Estimated by a model fitted to DFT

tetragonal CuGaTe₂(110)/P-AuBr(001) by estimated r2SCAN+rVV10 -> work of separation per unit area 0.21 J/m^2
Im-3m Fe(110) on Pm-3m HoMg(100) by estimated r2SCAN+rVV10 -> work of separation per unit area 2.88 J/m^2
Pm-3m VTc(110) on P63/mmc Mg(10-11) by estimated r2SCAN+rVV10 -> work of separation per unit area 2.75 J/m^2
fcc Au(111)/cubic LaSe(100) by estimated r2SCAN+rVV10 -> work of separation per unit area 1.97 J/m^2
cubic V₃Si(100)/rutile IrO₂(100) by estimated r2SCAN+rVV10 -> work of separation per unit area 5.5 J/m^2
hexagonal Mg(0001)/anti-ThCr2Si2-type Gd₂BiO₂(001) by estimated r2SCAN+rVV10 -> work of separation per unit area 1.57 J/m^2
Pnma PdGe(101) on P6/mmm AlB2(0001) by estimated r2SCAN+rVV10 -> work of separation per unit area 2.56 J/m^2
AlB2-type YSi₂(11-20)/cubic LaSn₃(111) by estimated r2SCAN+rVV10 -> work of separation per unit area 1.27 J/m^2
tetragonal MoO₂(100)/cubic Ar(111) by estimated r2SCAN+rVV10 (remark: this method failed a lab check: work of separation) -> work of separation per unit area 0.15 J/m^2
orthorhombic PtGe₂(110)/cubic SrMg(100) by estimated r2SCAN+rVV10 -> work of separation per unit area 2.21 J/m^2
cubic BaZrO₃(100)/tetragonal Ba₃TiS₅(001) by estimated r2SCAN+rVV10 -> work of separation per unit area 0.95 J/m^2
Pm-3m HoRh(110) on I4/mmm ZrH2(101) by estimated r2SCAN+rVV10 -> work of separation per unit area 2.18 J/m^2
TiSi₂(010) [Cmcm]/rhombohedral Bi₂Se₃(0001) by estimated r2SCAN+rVV10 (remark: this method failed a lab check: work of separation) -> work of separation per unit area 1.32 J/m^2
P21/m MoTe2(001) on I4/mmm In(101) by estimated r2SCAN+rVV10 -> work of separation per unit area 0.53 J/m^2
cubic ZrOS(110)/cubic MgSe(100) by estimated r2SCAN+rVV10 -> work of separation per unit area 0.69 J/m^2
rhombohedral CuGaO₂(01-12)/orthorhombic LaYO₃(100) by estimated r2SCAN+rVV10 -> work of separation per unit area 1.59 J/m^2
cubic ZnS(110)/trigonal SnS₂(0001) by estimated r2SCAN+rVV10 -> work of separation per unit area 0.17 J/m^2
Pm-3m ScF3(110) on F-43m TiPtGe(100) by estimated r2SCAN+rVV10 -> work of separation per unit area 1.07 J/m^2
rhombohedral GeTe(11-20)/tetragonal Bi₂O₂Te(103) by estimated r2SCAN+rVV10 -> work of separation per unit area 0.57 J/m^2
hexagonal Ti₂InN(0001)/hexagonal C(0001) by estimated r2SCAN+rVV10 -> work of separation per unit area 1.85 J/m^2
cubic CoGa(110)/α-Ti₃AlC₂(0001) by estimated r2SCAN+rVV10 -> work of separation per unit area 4.46 J/m^2
tetragonal HfH₂(112)/cubic SrO(100) by estimated r2SCAN+rVV10 (remark: this method failed a lab check: work of separation) -> work of separation per unit area 1.04 J/m^2
L12 CuAu₃(100)/PbFCl-type CaHBr(001) by estimated r2SCAN+rVV10 (remark: this method failed a lab check: work of separation) -> work of separation per unit area 0.42 J/m^2
P-62m Pt2Ge(11-21) on R-3m Bi2Te2Se(0001) by estimated r2SCAN+rVV10 (remark: this method failed a lab check: work of separation) -> work of separation per unit area 0.81 J/m^2
I4/mmm MoSi2(110) on Fm-3m HfB12(111) by estimated r2SCAN+rVV10 -> work of separation per unit area 4.3 J/m^2
hexagonal Pm(0001)/orthorhombic SrZnO₂(100) by estimated r2SCAN+rVV10 (remark: this method failed a lab check: work of separation) -> work of separation per unit area 1.93 J/m^2
cubic ScPt₃(100)/cubic MgAl₂O₄(100) by estimated r2SCAN+rVV10 (remark: this method failed a lab check: work of separation) -> work of separation per unit area 2.71 J/m^2
CsCl-type TmTl(110)/tetragonal Zr₃Ge(100) by estimated r2SCAN+rVV10 -> work of separation per unit area 2.52 J/m^2
pyrochlore Bi₂Ru₂O₇(111)/trigonal SrMg₂N₂(0001) by estimated r2SCAN+rVV10 (remark: this method failed a lab check: work of separation) -> work of separation per unit area 2.03 J/m^2
tetragonal Pt₃Ge(101)/hexagonal LaCu₂(0001) by estimated r2SCAN+rVV10 -> work of separation per unit area 3.34 J/m^2
B2 HoRh(110)/cubic MgAl₂O₄(110) by estimated r2SCAN+rVV10 (remark: this method failed a lab check: work of separation) -> work of separation per unit area 1.89 J/m^2
cubic CoSi₂(110)/orthorhombic ZrGe₂(010) by estimated r2SCAN+rVV10 -> work of separation per unit area 3.09 J/m^2